Estimated by a model fitted to DFT

[ML-estimated HSE06] alpha-beryllia, tungsten incorporated on the beryllium sublattice paired with an oxygen antisite on the beryllium site: pairing energy (positive means attraction) for O_{Be}²⁻ + W_{Be}²⁻ -> (O_{Be}–W_{Be})⁴⁻ = 2.46 eV
[ML-predicted HSE06] c-indium sesquioxide, beryllium interstitial defect paired with nitrogen incorporated on the oxygen sublattice: pairing energy (positive means attraction) for E_F = E_v + E_g/2 = 0.5 eV
[ML-estimated HSE06] ZnTe (space group F-43m), C on Zn's site next to interstitial Cu: pairing energy (positive means attraction) for neutral defects = 1.27 eV
[ML-HSE06] AlN (aluminium nitride), beryllium interstitial defect paired with strontium incorporated on the aluminum sublattice: pairing energy (positive means attraction) for Sr_{Al}⁰ + Beᵢ²⁺ -> (Sr_{Al}–Beᵢ)²⁺ = 1.02 eV
[surrogate HSE06] GeO2 (space group P3121), Lu migration by the interstitial mechanism, α-quartz, charge +3: migration barrier = 1 eV
[estimated HSE06] cubic Y2O3 (space group Ia-3), P on O's site next to W on Y's site: pairing energy (positive means attraction) for P_{O}⁻ + W_{Y}⁺ -> (P_{O}–W_{Y})⁰ = 1.62 eV
[surrogate HSE06] zinc blende SiGe, native germanium interstitial paired with boron incorporated on the silicon sublattice, alloy in an ordered configuration (remark: shallow levels aren't counted): (-/+) charge transition level above the VBM = 0.85 eV
[ML-predicted HSE06] Si (elemental silicon), vanadium interstitial defect paired with a substitutional boron dopant: pairing energy (positive means attraction) for B_{Si}⁻ + vanadiumᵢ²⁺ -> (B_{Si}–vanadiumᵢ)⁺ = 0.96 eV
[surrogate HSE06] GaAs (gallium(III) arsenide), vanadium interstitial defect paired with oxygen incorporated on the arsenic sublattice (remark: shallow levels aren't counted): (+/2+) charge transition level above the VBM = 0.37 eV
[ML-estimated r2SCAN] diamond-cubic carbon, Ptᵢ diffusion, +2 charge state: migration barrier = 4.23 eV
[surrogate HSE06] monoclinic hafnium dioxide (space group P2₁/c), hydrogen interstitial defect paired with a copper interstitial defect: pairing energy (positive means attraction) for neutral defects = 3.17 eV
[surrogate HSE06] ZnO (zinc(II) oxide), native oxygen interstitial paired with a missing zinc atom (remark: shallow levels aren't counted): (+/2+) charge transition level above the VBM = 0.11 eV
[ML-predicted HSE06] h-boron nitride (space group P6₃/mmc), copper interstitial defect paired with copper incorporated on the boron sublattice: pairing energy (positive means attraction) for Cu_{B}⁻ + Cuᵢ⁺ -> (Cu_{B}–Cuᵢ)⁰ = 2.8 eV
[ML-predicted HSE06] zinc-blende GaP (space group F-43m), Lu on Ga's site next to interstitial Cl: pairing energy (positive means attraction) for neutral defects = 0.41 eV
[ML-HSE06] MgO (magnesia), lutetium incorporated on the magnesium sublattice paired with gallium incorporated on the magnesium sublattice: pairing energy (positive means attraction) for neutral defects = 1.76 eV
[estimated HSE06] β-trisilicon tetranitride, carbon incorporated on the nitrogen sublattice paired with silver incorporated on the silicon sublattice: pairing energy (positive means attraction) for Ag_{Si}⁺ + C_{N}⁺ -> (Ag_{Si}–C_{N})²⁺ = 2.65 eV